Source of all values: a machine-learned model estimating the named method's output, not calculations or measurements. Some random noise has been added.

In this work, the work of adhesion (energy per area to part the interface into relaxed surfaces, leaving the impurity where the energy is lower) for Au(111) on LaScO3(001) (orthorhombic perovskite type) with a sheet density of 4.3e14 boron atoms per cm² between them (remark: not checked against measurements) at the ML-estimated r2SCAN level is 1.0 J m-2.
In the ML-estimated r2SCAN description of a layer of NiAl(110) on a substrate of TaN(11-20) (ε-TaN structure) with 8.6e14 atoms/cm² of hydrogen sandwiched between them (remark: not checked against measurements), the relaxed separation energy per unit area is 0.4 J m-2.
With the ML-estimated r2SCAN functional, the relaxed interfacial work of separation for Sc2O3(110) (bixbyite type) coated with Ca(111), with aluminum at 1.55 monolayer coverage at the boundary (remark: not checked against measurements) works out to about 1.4 J m-2.
If ML-estimated r2SCAN+rVV10 is used for CuZn(110) deposited over 1/2 ML of fluorine on MgO(110) (rock salt type) (remark: this method failed a lab check: a work of adhesion's change between two substrates), the resulting interfacial work of separation is 2.7 J m-2.
With exchange and correlation described by ML-estimated r2SCAN+rVV10, the relaxed work of adhesion for the CuPd(110)-on-WO3(010) (monoclinic tungsten trioxide type) interface carrying carbon at a dose of 5.4e14 cm^-2 (remark: this method failed a lab check: a work of adhesion's change between two substrates) is 0.9 J m-2.
As for V(110) on NiSi2(110) (fluorite type) with an amount of nitrogen equivalent to 0.31 ML trapped beneath the film (remark: not checked against measurements), the relaxed separation work (lower of the values for leaving the impurity on the film or on the substrate) with ML-estimated r2SCAN comes out at 2.5 J m-2.
Evaluating the relaxed film-substrate work of separation for YVO4(100) (zircon type) covered first with nitrogen impurities at 5.6e14 cm⁻² and then with Ru(0001) (remark: this method failed a lab check: a work of adhesion's change between two substrates) with ML-estimated r2SCAN+rVV10 gives 0.75 J m-2.
Within the ML-estimated r2SCAN approximation, the film-substrate work of separation (including relaxation, with the impurity remaining on the surface where it is more stable) for Sb(0001) on LaPO4(010) (monazite type) with chlorine at a dose of 9.3e14 cm^-2 trapped beneath the film (remark: not checked against measurements) takes the value 0.0 J m-2.
Property: work of separation; system: the TiN(001)/CaF2(110) (fluorite type) interface after the addition of 0.61 ML of chlorine (remark: not checked against measurements); ML-estimated r2SCAN value: about 0.0 J m-2.
For Sb(0001)/S-terminated Ti2SC(0001) (211 MAX type) with 7.5 magnesium atoms per square nanometre between film and substrate (remark: this method has passed no lab check, and failed one on pairs that react), ML-estimated r2SCAN+rVV10 gives the separation energy per unit area (after relaxation, impurity kept on the side that minimizes the energy) as 1.6 J m-2.
For CuPd(110) on Hf-terminated SrHfO3(101) (orthorhombic perovskite type) with a sheet density of 1.4e15 fluorine atoms per cm² trapped beneath the film (remark: this method failed a lab check: a work of adhesion's change between two substrates), ML-estimated r2SCAN+rVV10 gives the relaxed work of separation as 1.7 J m-2.
Using ML-estimated r2SCAN, we find that the work of separation (relaxed, with the impurity staying on whichever surface gives the lower energy) for the interface between Nb(110) and Ta2C(01-11) (anti-CdI2 type) containing a sheet density of 1.3e15 oxygen atoms per cm² (remark: not checked against measurements) is 2.3 J m-2.
